Estimates, from a fitted model

ML-estimated band gap E_g [eV]
sodium silver zinc sulfide NaAgZnS2 2.41
lutetium terbium vanadium oxide Lu0.6Tb0.4VO4 3.58
Rb0.95K0.05Be2SbO3F2 4.76
Bi2I2MnO11 2.08
zinc mercury selenide Zn0.73Hg0.27Se 1.43
AlNaO8W2 4.22
magnesium copper sulfide Mg0.98Cu0.02S 4.68
barium magnesium nitride Ba2MgN2 (No. 139) 1.19
LiO12Sb4Ta3 3.41
CdHI 3.40
Mg0.8Zn0.2Ga2SiAs4 1.75
potassium holmium oxide KHoO2 5.96
As2Rb2Se6Si (No. 14) 1.83
GaIr2Te3 0.45
barium aluminum yttrium oxide Ba8Al10Y12O41 5.61
neodymium bismuth sulfide Nd0.8Bi1.2S3 1.07
Al0.07Ga1.93O3 5.03
magnesium phosphide MgP2 2.12
Ba2LiCd2.1Cu0.9O6 1.73
Ba3La2.98Y0.02Cu6O14 1.76
cadmium mercury selenide Cd0.09Hg0.91Se 0.58
Mg2Ge2AsP3 1.97
Cu2I3Se6 1.50
sodium magnesium chromium arsenide NaMgCr3As4 0.48
CClN2Se2 2.73
HoNi0.828Fe0.092Sb 0.31
yttrium aluminum sulfide Y3Al5S12 3.41
BrN2PbSb 1.81
LaO12Sr3V3 3.27
BaYCuS3 2.41
RbSn0.5Ge0.5Br3 2.09
ZnSb1.2Nb0.8O6 3.48